Surrogate-model predictions

A Mn interstitial paired with a K interstitial in 4H-silicon carbide [P6_3mc, no. 186] was studied in surrogate HSE06, where its Eb (K_{i} (q = +1) + Mn_{i} (q = +1) ⇌ (K_{i}-Mn_{i}) (q = +2), energy released on pairing) equals -0.01 eV.

P on O's site next to interstitial H in HfO2 [Pca21] was studied in surrogate HSE06, where its Eb (EF at the CBM, energy released on pairing) equals 0.28 eV.

Sn at the Zn position paired with P at the Zn position in IGZO [P2/m, no. 10] (ordered alloy phase) was studied in estimated HSE06, where its Eb (EF at midgap, energy released on pairing) equals -1.61 eV.

Within estimated HSE06, substitutional Si paired with substitutional In in germanium is found to have an Eb (EF at the VBM, energy released on pairing) of 0 eV.

Within ML-predicted HSE06, a vacancy of Ga next to interstitial vanadium (V, which isn't a vacancy) in beta-Ga2O3 [C2/m] is found to have an Eb (EF at the CBM, energy released on pairing) of 2.84 eV.

Within ML-predicted HSE06, Sb at the B position paired with O at the N position in h-boron nitride [P6_3/mmc, no. 194] is found to have an Eb (O_{N} (q = 0) + Sb_{B} (q = -1) ⇌ (O_{N}-Sb_{B}) (q = -1), energy released on pairing) of 4.51 eV.

Within surrogate HSE06, P at the S position paired with Li at the Mo position in molybdenite (molybdenum disulfide) [P6_3/mmc, no. 194] is found to have an Eb (Li_{Mo} (q = 0) + P_{S} (q = -1) ⇌ (Li_{Mo}-P_{S}) (q = -1), energy released on pairing) of 1.05 eV.

C on Si's site next to interstitial Be in diamond cubic Si [Fd-3m] was studied in ML-predicted HSE06, where its Eb (C_{Si} (q = 0) + Be_{i} (q = +1) ⇌ (C_{Si}-Be_{i}) (q = +1), energy released on pairing) equals 0.37 eV.

Within ML-estimated HSE06, S at the O position paired with As at the O position in θ-alumina [C2/m, no. 12] is found to have an Eb (EF at the VBM, energy released on pairing) of -0.89 eV.

W at the Ga position paired with Mn at the Ga position in gallium nitride was studied in surrogate HSE06, where its Eb (Mn_{Ga} (q = -1) + W_{Ga} (q = 0) ⇌ (Mn_{Ga}-W_{Ga}) (q = -1), energy released on pairing) equals 0.48 eV.

Within ML-HSE06, Sn at the Zr position paired with Sc at the Zr position in baddeleyite (zirconia) is found to have an Eb (Fermi level at the host's own trapped hole's level, energy released on pairing) of 0.03 eV.

P at the O position paired with F at the O position in zinc oxide was studied in ML-predicted HSE06, where its Eb (F_{O} (q = +1) + P_{O} (q = -1) ⇌ (F_{O}-P_{O}) (q = 0), energy released on pairing) equals 0.58 eV.

Within ML-HSE06, Li at the In position paired with F at the O position in bixbyite indium oxide [Ia-3, no. 206] is found to have an Eb (F_{O} (q = +1) + Li_{In} (q = -1) ⇌ (F_{O}-Li_{In}) (q = 0), energy released on pairing) of 1.03 eV.

N at the S position paired with Cl at the S position in zinc-blende ZnS [F-43m, no. 216] was studied in estimated HSE06, where its Eb (Cl_{S} (q = +1) + N_{S} (q = -1) ⇌ (Cl_{S}-N_{S}) (q = 0), energy released on pairing) equals 0.54 eV.

Na at the Si position paired with Al at the Si position in α-quartz silica was studied in ML-HSE06, where its Eb (neutral defects, energy released on pairing) equals 2.11 eV.

Within ML-HSE06, Mg at the Zr position paired with Ca at the Hf position in ordered Hf0.5Zr0.5O2 [Pc, no. 7] (ordered alloy phase) is found to have an Eb (Ca_{Hf} (q = 0) + Mg_{Zr} (q = 0) ⇌ (Ca_{Hf}-Mg_{Zr}) (q = 0), energy released on pairing) of 1.3 eV.

Sc on Si's site next to interstitial H in HfSiO4 [I41/amd] was studied in surrogate HSE06, where its Eb (neutral defects, energy released on pairing) equals 6.18 eV.